- Sr2NiUO6 [Fm-3m], (110) surface: ML-r2SCAN+U ionization potential (IP) 5.64 eV
- (010)-oriented CsPdThO3 surface [Cmcm]: ML-r2SCAN+rVV10 ionization potential (IP) 1.87 eV
- (012)-oriented HgZn2Si3As6 surface [I2_12_12_1]: ML-r2SCAN meta-GGA ionization potential (IP) 5.27 eV
- silicon(IV) oxide (SiO2) [I4_1/amd], (101) slab: ML-r2SCAN meta-GGA ionization potential (IP) 8.77 eV
- (11-26)-oriented Gd2IrO6 surface [R3m]: ML-r2SCAN meta-GGA ionization potential (IP) 5.59 eV
- Co5Sc2S8 [I-4m2], (118) surface: ML-r2SCAN meta-GGA ionization potential (IP) 5.43 eV
- Sr2Sc2O5 [Pnma], (001) surface: ML-r2SCAN meta-GGA ionization potential (IP) 5.24 eV
- (011)-oriented Gd3SbO7 surface [Cmcm]: ML-r2SCAN meta-GGA ionization potential (IP) 6.04 eV
- Gd2Hf2O7 [C2/m], (100) surface: ML-r2SCAN meta-GGA ionization potential (IP) 5.92 eV
- (110)-oriented CaSnSe2 surface [P4/mmm]: ML-r2SCAN+rVV10 ionization potential (IP) 3.91 eV
- (001)-oriented CuIn2PSe2 surface [I-4m2]: ML-r2SCAN meta-GGA ionization potential (IP) 5.21 eV
- (53-1)-oriented SrTe3O8 surface [C2/c]: ML-r2SCAN meta-GGA ionization potential (IP) 6.40 eV
- sodium plumbite (Na2PbO2) [I4/mmm], (110) slab: ML-r2SCAN meta-GGA ionization potential (IP) 4.47 eV
- (011)-oriented CoVO4 surface [Cmcm]: ML-r2SCAN meta-GGA ionization potential (IP) 7.29 eV
- (11-20)-oriented NbHg2MoW2O12 surface [P3m1]: ML-r2SCAN meta-GGA ionization potential (IP) 6.47 eV
- silicon(IV) sulfide (SiS2) [P2_1/m], (011) slab: ML-r2SCAN+rVV10 ionization potential (IP) 6.59 eV
- (10-10)-oriented Si7H7C surface [P312]: ML-r2SCAN+rVV10 ionization potential (IP) 5.39 eV
- zinc(II) iodide (ZnI2) [I4_1/acd], (112) slab: ML-r2SCAN+rVV10 ionization potential (IP) 6.35 eV
- (301)-oriented Zr2RuO6 surface [I4/mmm]: ML-r2SCAN meta-GGA ionization potential (IP) 5.63 eV
- (0001)-oriented K5TlBi4S10 surface [R-3m]: ML-r2SCAN+rVV10 ionization potential (IP) 2.93 eV
- (01-12)-oriented SrAl4In2F20 surface [P-3c1]: ML-r2SCAN meta-GGA ionization potential (IP) 9.34 eV
- (10-11)-oriented CaZnTeSe surface [P3m1]: ML-r2SCAN+rVV10 ionization potential (IP) 5.17 eV
- CdAlAsS [R3m], (11-20) surface: ML-r2SCAN+rVV10 ionization potential (IP) 5.83 eV
- sodium magnesium trifluoride (NaMgF3) [Pm-3m], (210) slab: ML-r2SCAN meta-GGA ionization potential (IP) 7.89 eV